These calculated values have been blurred a little, so none is exact

The (Zn(Ga) + Li(Ga)) complex in β-gallia in C2/m was studied in approximate HSE06, where its double acceptor level (−2/−1) above Ev equals 1.91 eV.
The (N(O) + Al(Si)) complex in zircon-type hafnium orthosilicate was studied in approximate HSE06 (remark: Al_Si–N_O(+4) has rearranged away from the named sites), where its transition level (+3/+4) above Ev equals 1.22 eV.
Within approximate HSE06, the (H(i) + In(Hf)) complex in monoclinic hafnium dioxide in P2_1/c is found to have a transition level (−2/0) above Ev of 4.34 eV.
A vacancy of In next to a vacancy of P in zinc-blende InP in F-43m was studied in approximate HSE06 (remark: v_In–v_P(+2) can rearrange into a lower defect; at or just beyond a band edge in HSE06), where its double donor level (+1/+2) above Ev equals 0.13 eV.
A Si(Zr) center in monoclinic zirconium oxide was studied in approximate HSE06, where its acceptor level (−1/0) above Ev equals 4.2 eV.
The (H(i) + Li(Ga)) complex in wurtzite gallium(III) nitride was studied in approximate HSE06, where its acceptor level (−1/0) above Ev equals 0.55 eV.
The (N(O) + N(O)) complex in α-aluminium oxide was studied in approximate HSE06, where its acceptor level (−1/0) above Ev equals 3.76 eV.
Within approximate HSE06, the (Vac(Si) + Hf(Si)) complex in β-trisilicon tetranitride (remark: the host may rearrange around Hf_Si–v_Si(-1); the host may rearrange around Hf_Si–v_Si(-2); Hf_Si–v_Si can rearrange into a lower defect) is found to have a double acceptor level (−2/−1) above Ev of 1.57 eV.
Within approximate HSE06, the (Si(Al) + Li(Al)) complex in 2H-aluminium nitride is found to have a donor level (0/+1) above Ev of 1.06 eV.
Within approximate HSE06, the (Si(Ga) + N(O)) complex in indium gallium zinc oxide in P2/m (ordered mixed crystal) is found to have a donor level (0/+1) above Ev of 1.86 eV.
The (S(O) + C(O)) complex in quartz (silicon dioxide) in P3_221 was studied in approximate HSE06 (remark: C_O–S_O(+3) may not be converged; the host may rearrange around C_O–S_O(+2)), where its triple donor level (+2/+3) above Ev equals 0.41 eV.